Values estimated by a neural network for known or invented materials (not simulated directly):

- Mg₄Ta₄Mn₃Zn₇Cr [P3m1]: ML-r²SCAN plasma energy 2.2 eV
- LaIr₃Rh₄ [R3̄]: ML-r²SCAN plasma energy 3.3 eV
- AlNiZn₄ [Cmmm]: ML-r²SCAN plasma energy 6.6 eV
- Ca₆V₁₁Zn₉CoPt₆ [P3̄m1]: ML-r²SCAN plasma energy 1.8 eV
- CuAuAl [I4mm]: ML-r²SCAN plasma energy 7.8 eV
- La₄Y₆AgRh₆ [Amm2]: ML-r²SCAN plasma energy 2.4 eV
- V9Ru3Au4 [P4mm]: ML-r²SCAN plasma energy 2.6 eV
- HfV₄Ni₂Te₈ [Pnma]: ML-r²SCAN plasma energy 0.8 eV
- Sb8Te12Rh10Au5 [P31m]: ML-r²SCAN plasma energy 2.3 eV
- Sc3Co2Ni7 [R-3m]: ML-r²SCAN plasma energy 2.8 eV
- MgNb2Cu4Sr [R-3m]: ML-r²SCAN plasma energy 3.0 eV
- MoCo₃Ni₃ [P2₁/m]: ML-r²SCAN plasma energy 2.9 eV
- TiMnPt₂ [P4/mmm]: ML-r²SCAN plasma energy 4.3 eV
- La3GdSc4Sb8 [R3]: ML-r²SCAN+rVV10 plasma energy 1.5 eV
- Ca₄O₃F [Pm3̄m]: ML-r²SCAN plasma energy 3.8 eV
- Cu₂ZnTe₃ [Cc]: ML-r²SCAN plasma energy 4.0 eV
- Ti₄Mo₃ [R3̄]: ML-r²SCAN plasma energy 3.1 eV
- Hf₄Zr₃Ta₂In₃B₃ [P4/mmm]: ML-r²SCAN plasma energy 2.8 eV
- Y₃Au₄In₇ [C2/m]: ML-r²SCAN plasma energy 3.6 eV
- Mg₂Al₂Ni₃Ge₄Ir₅ [C2/c]: ML-r²SCAN plasma energy 2.8 eV
- Cr₅MnRh₆ [Immm]: ML-r²SCAN plasma energy 3.8 eV
- MnPt₉Li₂ [P4/mmm]: ML-r²SCAN plasma energy 5.0 eV
- Ca₂EuAg₂SnHg₃ [I4̄m2]: ML-r²SCAN plasma energy 3.4 eV
- BaCuSn₂S₄ [Fmm2]: ML-r²SCAN plasma energy 2.3 eV